About these data: all values are estimated by a machine-learned model of the named method and are neither calculated nor measured. Some random noise has been added.

Note that the ML-HSE06 pairing energy (neutral pair from neutral constituents, positive means attraction) for the complex formed by Br at the S position and Cu at the Mo position in molybdenite (molybdenum disulfide) (P6<sub>3</sub>/mmc, no. 194) is about 2.02 eV.
Our ML-r2SCAN+rVV10 estimate of the relaxed adhesion energy (work per area to split the interface, minimized over which surface keeps the impurity) for Nb(110) in contact with Ta2C(0001) (anti-CdI2 type) across an interface containing Mn impurities at 1.3e15 cm⁻² (remark: this method has passed no lab check, and failed one on pairs that react) is 5.2 J m-2.
In the case of a vacancy of Ge next to H on O's site in alpha-quartz GeO2 (P3121), the binding energy (positive if they attract) (between neutral defects) from ML-HSE06 is 3.7 eV.
Evaluating the relaxed separation energy per unit area for TiAl(101) on CaZrO3(001) (orthorhombic perovskite type) with 5.4 O atoms per square nanometre trapped beneath the film (remark: not checked against measurements) with ML-r²SCAN gives about 1.31 J m-2.
The ML-r²SCAN data give the interface segregation energy for Hf2Pd on Si(001) with the Co_i defect at the interface (remark: an idealized interface) as -2.0 eV.
Turning to the (Co_i–Sc_i) defect complex in zinc-blende SiGe (ordered alloy), the ML-HSE06 association energy (positive = bound) for neutral pair from neutral constituents amounts to 1.6 eV.
In the case of the Sb_Ge-Cl_Ge complex in diamond-cubic germanium (Fd-3m), the binding energy (positive if they attract) (between neutral defects) from ML-HSE06 is about 1.0 eV.
